Rough figures, taken from calculations and perturbed at random.

Checked the approximate r2SCAN+rVV10 with HSE06 band edges valence band offset Ev(film) − Ev(substrate) for the cubic In₂O₃(110)/SiC(110) [F4̄3m] interface and got about -2.31 eV.
Q: What is the approximate DFT-r2SCAN interfacial segregation energy (Ge bulk reference) for the Cl interstitial at the interface between Ge and the Si(001) substrate (0.84×10¹⁴ cm⁻²) (remark: another sort of site lies lower)? A: about -0.27 eV.
The approximate DFT-r2SCAN functional places the energy required to form a vacancy for Nb migration by the vacancy mechanism in Ag (Fm-3m, fcc, on Ag's site, paired with a vacancy of Ag) at about 1.2 eV.
For the F_{O}–Li_{Be} center in alpha-BeO, approximate DFT-r2SCAN gives the metastable (-1/-2) charge transition level above the VBM as about 7.65 eV.
For the Ca_{Al}–Hᵢ center in corundum (Al₂O₃), approximate DFT-r2SCAN gives the (+1/0) charge transition level above the VBM as about 0.6 eV.
Method: approximate DFT-HSE06; property: (+1/0) charge transition level above the VBM; structure: the Ga_{Zr}–Si_{Zr} center in m-ZrO₂ (remark: the host may rearrange around Ga_Zr–Si_Zr(+1)); value: about 0.6 eV.
Property: ΦBn shift; system: As_Ge in the amorphous layer of the a-Ti₀.₅₀(Si,Ge)0.50/Si₀.₅Ge₀.₅ contact (sample 11, site 3, neighbors: 1 Ti + 3 Ge); approximate r2SCAN (VASP, unrelaxed) value: -0.01 eV.
Going by approximate DFT-r2SCAN, the interfacial segregation energy relative to bulk In₀.₂₅Ga₀.₇₅N for substitutional S on the N site at the In₀.₂₅Ga₀.₇₅N/GaN(0001) interface (2.85×10¹⁴ cm⁻²) should be about -0.2 eV.
The ΔE_seg (bulk reference) for the In-for-Si substitution in layer 3 of wide a-Ti₀.₅₀(Si,Ge)0.50/Si₀.₅Ge₀.₅ interface sample 1 (site 1, NN: 2 Ge + 2 Si), according to approximate r2SCAN (VASP, relaxed, force limit: 0.01, spin orbit: False), is -0.17 eV.
Density functional theory with approximate HSE06 with spin–orbit coupling puts the valence band offset Ev(first layer) − Ev(second layer) for the AlPSb (18.75% Sb)–In₀.₀₆₂₅Al₀.₆₈₇₅Ga₀.₂₅P heterointerface, (001) orientation, at the in-plane lattice constant of GaP at about 0.64 eV.
Based on approximate DFT-r2SCAN, the binding energy of the complex (isolated defects minus complex) for Ge_{Zr}⁻² + Ta_{Zr}⁺¹ -> (Ge_{Zr}-Ta_{Zr})⁻¹ for Ge on Zr's site next to Ta on Zr's site in monoclinic ZrO2 (P21/c) is estimated at 0.35 eV.
The approximate r2SCAN+rVV10 with HSE06 band edges value of the conduction band offset Ec(film) − Ec(substrate) for the trigonal HfS₂(0001)/monoclinic Ga₄GeO₈(001) interface is 0.2 eV.
The approximate DFT-HSE06 number for the binding energy of the complex (isolated defects minus complex) for neutral pair from neutral constituents of the W_{Hf}–Y_{Hf} center in hafnium zirconium oxide (HfZrO₄) (Pc, alloy in an ordered configuration) is about 2.89 eV.
The predicted valence band offset Ev(film) − Ev(substrate) for F-43m ZnSe(111)A on R-3m Bi2Se3(0001), using approximate r2SCAN+rVV10 with HSE06 band edges, is about 0.3 eV.
With approximate DFT-r2SCAN, the interfacial segregation energy (Si bulk reference) for Sn in place of Ge or Si at the interface of Ge on Si(110) (1.59×10¹⁴ per cm²) is 0.0 eV.
The approximate r2SCAN (VASP, on a learned potential's structure, cutoff ev: 450, mesh ang: 32) prediction for the per-defect segregation energy of a Σ5 twist (100) grain boundary in Cu with S in hole 3 and C for its roomy atom and its tight atom taken out is -0.5 eV.
Evaluating the (+2/+1) charge transition level above the VBM for the S_{O}–v_{O} center in monoclinic HfO₂ (remark: a level of S_O–v_O may be missing) with approximate DFT-r2SCAN gives 3.67 eV.
Using approximate DFT-r2SCAN, we find that the activation energy for diffusion for diffusion of Ag-site Zr via Ag vacancies in Ag is 1.47 eV.
